Throughout this document, values are a machine-learned model's estimates of what the named functional would produce, not calculations or measurements. Some random noise has been added.

Estimated impurity-modified work of separation for Cd(0001)/MoSi2(110) (molybdenum disilicide structure) with O at a coverage of 1/4 ML between film and substrate (remark: this method has passed no lab check, and failed one on pairs that react) (surrogate r2SCAN+rVV10): 1.0 J/m2.
Applied to the S_Si substitutional defect at the interface that Si(001) forms with HfGe2 (remark: an idealized interface), surrogate r2SCAN gives the segregation energy (best interface site versus semiconductor bulk, negative values favour pile-up) as -2.27 eV.
The entry for Ta at an interstitial site and Mo on the Zn sublattice on neighbouring sites in zinc-blende ZnS records the surrogate HSE06 complex binding energy (sum of the two neutral formation energies minus that of the neutral pair) as about 2.68 eV.
Entry for an interstitial Mn atom as a nearest neighbour of the Re_Ge substitutional defect in SiGe (remark: all defects neutral): surrogate HSE06 defect-pair binding energy = 2.0 eV.
Surrogate r2SCAN relaxed work of adhesion for the Au(111)/LaScO3(001) (orthorhombic perovskite structure) boundary decorated with B at 7.2 atoms per nm² (remark: not checked against measurements): about 1.3 J/m2.
